monoclinic Na2BaCl5 in #15 by ML-HSE06 → estimated bandgap energy 2.82 eV
amorphous Ti66Bi34 oxide by ML-r²SCAN+rVV10 (remark: a learned potential made the glass) → E 90 GPa
amorphous hafnium lutetium oxide (Hf0.85Lu0.15O1.925) by ML-r²SCAN+rVV10 (remark: a learned potential made the glass) → E_form -3.74 eV per atom
rhombohedral NaCSO3F3 in #148 by ML-r²SCAN+rVV10 → estimated bandgap energy 7.19 eV
LaRu2 on diamond(001) by ML-r²SCAN with HSE06 band edges (remark: this method failed a lab check) → electron injection barrier 4.08 eV
tetragonal LiCd3In12Au4 in #115 by ML-r2SCAN → estimated bandgap energy 0.00 eV
LaGdN2 in R-3m, (0001) surface by ML-r2SCAN → surface energy 1.52 J/m2
tetragonal DyOs2Si2 in #139 by ML-r2SCAN → ΔHf -0.79 eV per atom
1L-WSi2N4 on a Zr(10-10) electrode by ML-r²SCAN+rVV10 → unrelaxed work of adhesion 0.65 J/m2
monoclinic CaCoP2O7 in #14 by ML-HSE06 → estimated bandgap energy 5.00 eV
hexagonal Hf2NS in #194 by ML-r2SCAN → modulus of elasticity in shear 112 GPa
monoclinic La2Tl5Bi3Br20 in #15 by ML-HSE06 → estimated bandgap energy 3.62 eV